Machine-learning estimates, not calculations

| Crystal | Space group | Case | Theory | Binding energy (positive if they attract) (Cd_Sn(0) + Cl_i(+1) → Cd_Sn–Cl_i(+1)) [eV] |
|---|---|---|---|---|
| alpha-tin monoxide | P4/nmm | Cl_i-Cd_Sn associate | ML-estimated HSE06 | 0.36 |